Predictions of a model fitted to DFT for known or invented materials.

Calculations on interstitial H in Nb2Se9 (P-1) with ML-r2SCAN+rVV10 with HSE06 band edges (remark: further charges may be stable) yield a trap level Et − Ev (-/0) of 0.59 eV. Calculations on Mg on Sc's site in CaSc2TiO6 (R3) with ML-r2SCAN with HSE06 band edges (remark: further charges may be stable) yield a trap level Et − Ev (-/0) of 1.05 eV. With ML-DD-RSH-CAM, we obtain for a Nb-on-Zn antisite defect in orthorhombic N₉Na₆NbW₂Zn₂ (Cmc2₁, #36) (remark: further charges may be stable) a trap level Et − Ev (-/0) of 3.94 eV. Calculations on substitutional S on the O site in tetragonal GeO₂ (P4₂/mnm, #136) with ML-r2SCAN with HSE06 band edges (remark: further charges may be stable) yield a trap level Et − Ev (-/0) of 4.04 eV.